Neural-network predictions for materials that may not exist.

| formula | theory | remark | result |
|---|---|---|---|
| In0.25Ga0.75Sb/AlAs0.1875Sb0.8125 on In0.125Al0.875Sb(001) | ML-HSE06 + SOC | this method failed a lab check | conduction band offset ΔEc (positive if lower in In₀.₂₅Ga₀.₇₅Sb) 0.5 eV |
| In0.9375Ga0.0625P0.5625Sb0.4375/In0.0625Al0.75Ga0.1875As0.125Sb0.875 on GaSb(001) | ML-HSE06 + SOC | this method failed a lab check | conduction band offset ΔEc (positive if lower in In₀.₉₃₇₅Ga₀.₀₆₂₅P₀.₅₆₂₅Sb₀.₄₃₇₅) 0.9 eV |
| AlP–In₀.₃₁₂₅Al₀.₁₈₇₅Ga₀.₅As heterointerface on InP(001) | ML-HSE06 + SOC | this method failed a lab check | conduction band offset ΔEc (positive if lower in AlP) 0.0 eV |
| In₀.₆₂₅Al₀.₃₇₅As₀.₆₈₇₅Sb₀.₃₁₂₅–MgSe heterointerface on GaSb(110) | ML-HSE06 + SOC | this method failed a lab check | conduction band offset ΔEc (positive if lower in In₀.₆₂₅Al₀.₃₇₅As₀.₆₈₇₅Sb₀.₃₁₂₅) 0.6 eV |